Properties predicted by machine learning

Calculations on the (001) facet of Sc4 Se4 Te1 (I4/m, no. 87) with ML-r2SCAN yield a ΔE_H* (r2SCAN) of 0.44 eV.
Calculations on the (01-18) facet of C6 Mn1 Th3 Ti2 (R-3m, no. 166) with an ML model of the study of adsorption in HSE06 (starting from r2SCAN's structures) yield a ΔE_H* (HSE06) of -1.14 eV.
Calculations on the (010) surface of Co7Ge2 (P21/m) with ML-RPBE yield a ΔE_OH* (RPBE) of -0.04 eV.
Calculations on the (110) facet of ordered Sn0.5Si0.5S2 (I-4, no. 82) with an ML model of the study of adsorption in HSE06 (starting from r2SCAN+rVV10's structures) yield an E_ads of CO (HSE06) of -0.24 eV.
With ML-RPBE, we obtain for the (001) surface of Y4Al2Bi3As9 (P-1) a ΔE_CO* (RPBE) of -0.22 eV.
Calculations on the (11-20) surface of KTi6Te8 (P-3) with an ML model of the study of adsorption in HSE06+D4 (starting from r2SCAN's structures) yield a H adsorption energy (HSE06+D4) of -0.88 eV.
Calculations on the (151) facet of Al15 B1 Co16 (Cmmm, no. 65) with an ML model of the study of adsorption in HSE06+D4 (starting from r2SCAN's structures) yield a F adsorption energy (HSE06+D4) of -1.21 eV.
Calculations on the (101) facet of Co1 Li1 Pt1 S4 (Imma, no. 74) with ML-RPBE yield a ΔE_COOH* (RPBE) of -0.76 eV.
Calculations on the (210) facet of Cr1 N4 Zr3 (Pm-3m, no. 221) with ML-RPBE yield a RPBE-calculated hydrogen adsorption energy ΔE_H* of -0.54 eV.
With an ML model of the study of adsorption in HSE06 (starting from r2SCAN's structures), we obtain for the (0001) facet of Ag6 Zn2 Zr1 (P63/mmc, no. 194) a ΔE_Cl* (HSE06) of -1.14 eV.
Calculations on the (106) facet of Au1 Ba1 In1 Sr1 (Amm2, no. 38) with ML-r2SCAN yield a CO adsorption energy (r2SCAN) of -1.00 eV.
With an ML model of the study of adsorption in HSE06+D4 (starting from r2SCAN+rVV10's structures), we obtain for the (010) surface of Rb3GeSe3 (C2/c) an energy of adsorption of CO from the D4-corrected HSE06 hybrid functional of -0.30 eV.
With an ML model of the study of adsorption in HSE06 (starting from r2SCAN's structures), we obtain for the (100) facet of Fe1 O6 Sc3 (Cmc21, no. 36) a ΔE_F* (HSE06) of -0.02 eV.
With ML-RPBE, we obtain for the (01-12) facet of Hf2 P1 Se2 (R-3m, no. 166) a RPBE-calculated hydrogen adsorption energy ΔE_H* of 0.15 eV.
Calculations on the (110) facet of Ru1 Si1 Zn2 (Cmmm, no. 65) with ML-RPBE yield a ΔE_OH* (RPBE) of -0.40 eV.
With an ML model of the study of adsorption in HSE06 (starting from r2SCAN's structures), we obtain for the (111) facet of spinel magnesium cobaltite a ΔE_H* (HSE06) of -1.12 eV.
With an ML model of the study of adsorption in HSE06+D4 (starting from r2SCAN's structures), we obtain for the (010) facet of N4 Si1 Sn1 Zn2 (Pc, no. 7) a H adsorption energy (HSE06+D4) of -1.20 eV.
With ML-RPBE, we obtain for the (001) facet of Cu3 Fe2 (I4/mmm, no. 139) a RPBE-calculated hydrogen adsorption energy ΔE_H* of 0.02 eV.
Calculations on the (100) facet of Cu1 Si1 (Pnma, no. 62) with ML-RPBE yield a ΔE_CO* (RPBE) of -0.27 eV.
With ML-r2SCAN, we obtain for the (011) facet of Fe3 Ti5 (Pmmm, no. 47) a CH3 adsorption energy (r2SCAN) of -0.38 eV.
Calculations on the (112) surface of ZrV2N (P4/nmm) with ML-r2SCAN yield an OH adsorption energy (r2SCAN) of -2.54 eV.
Calculations on the (101) facet of Al1 Be1 Nb14 (P4/mmm, no. 123) with ML-r2SCAN yield a H2O adsorption energy (r2SCAN) of -0.89 eV.
With ML-r2SCAN, we obtain for the (103) facet of Ge2 Pt2 Th1 (I4/mmm, no. 139) a ΔE_S* (r2SCAN) of -1.77 eV.
Calculations on the (111) surface of SmIn2S4F (Pm-3n) with ML-RPBE yield a ΔE_OH* (RPBE) of 0.50 eV.
Calculations on the (310) facet of Cd2 P1 Rh3 (P4132, no. 213) with ML-RPBE yield a RPBE-calculated hydrogen adsorption energy ΔE_H* of -0.47 eV.
With ML-r2SCAN, we obtain for the (111) surface of AgClSe (C2/m) a ΔE_F* (r2SCAN) of 0.75 eV.
With ML-RPBE, we obtain for the (10-11) facet of As1 Nb2 (P-6m2, no. 187) a RPBE-calculated carbon adsorption energy ΔE_C* of 1.13 eV.
With an ML model of the study of adsorption in HSE06 (starting from r2SCAN's structures), we obtain for the (30-31) facet of Au5 Ba3 In1 (P63/mmc, no. 194) an E_ads of NH3 (HSE06) of -0.60 eV.
With ML-RPBE, we obtain for the (10-10) facet of Ag3 Sc1 Zn2 (P63/mmc, no. 194) a RPBE-calculated hydrogen adsorption energy ΔE_H* of -0.22 eV.
With an ML model of the study of adsorption in HSE06+D4 (starting from r2SCAN's structures), we obtain for the (11-1) facet of Ag4 Cu4 In2 Mg10 Te1 (C2, no. 5) an energy of adsorption of CO from the D4-corrected HSE06 hybrid functional of -0.96 eV.
With ML-RPBE, we obtain for the (102) facet of Au5 Cu9 Pa2 Sc6 (Pm, no. 6) a RPBE-calculated nitrogen adsorption energy ΔE_N* of -2.02 eV.
Calculations on the (100) facet of Bi1 Ca2 Sn2 (P4/mbm, no. 127) with ML-RPBE yield a RPBE-calculated hydrogen adsorption energy ΔE_H* of 0.00 eV.